a-Ga0.05Sb0.21Te0.74 was studied in ML-HSE06 (remark: a learned potential made the glass), where its estimated gap without tail states equals 1.13 eV. Within ML-r2SCAN+D3, amorphous S19Se81 (remark: a learned potential made the glass) is found to have an estimated gap without tail states of 1.74 eV. Within ML-r2SCAN+D3, a-Ge0.41Te0.3S0.29 (remark: a learned potential made the glass) is found to have an estimated gap without tail states of 1.26 eV. a-Ga0.08Si0.12Te0.14Se0.66 was studied in ML-r2SCAN+D3 (remark: a learned potential made the glass), where its estimated gap without tail states equals 1.38 eV. a-SiSrYOxNy (Si:Sr:Y = 52:34:14, O:N = 64:36) was studied in ML-r²SCAN (remark: a learned potential made the glass), where its estimated gap with tail states equals 3.12 eV. Within ML-r²SCAN, a-Al0.47Si0.42Y0.11O1.71 (remark: a learned potential made the glass) is found to have an estimated gap with tail states of 4.52 eV. a-Ge0.07As0.39Se0.08S0.46 was studied in ML-HSE06 (remark: a learned potential made the glass), where its estimated gap without tail states equals 2.54 eV. amorphous As33Ge22Te45 was studied in ML-HSE06 (remark: a learned potential made the glass), where its estimated gap without tail states equals 1.37 eV. amorphous Sc55Au45 oxide was studied in ML-HSE06 (remark: a learned potential made the glass), where its estimated gap with tail states equals 3.74 eV. amorphous Si66Al23La11 oxynitride with 12% N was studied in ML-r²SCAN (remark: a learned potential made the glass), where its estimated gap with tail states equals 3.67 eV. a-Ga0.13Te0.87 was studied in ML-r2SCAN+D3 (remark: a learned potential made the glass), where its estimated gap without tail states equals 0.87 eV. Within ML-r2SCAN+D3, a-Ga0.14Si0.1As0.43Te0.33 (remark: a learned potential made the glass) is found to have an estimated gap without tail states of 1.24 eV.